N6Sc2TiZr3 (#12) | ML-DFT (r2SCAN) | estimated band gap 0.0 eV
Al2Co9V(1 1 3) surface (#123) | ML-RPBE | ΔE_ads(CO) at the RPBE level -1.7 eV
N4Ta2Zn (#148) | ML-hybrid DFT (HSE06) | estimated band gap 3.4 eV
NiSi2 (111)/1L-WS2 contact | ML-r2SCAN+rVV10 | W_ad (unrelaxed) 0.3 J m⁻²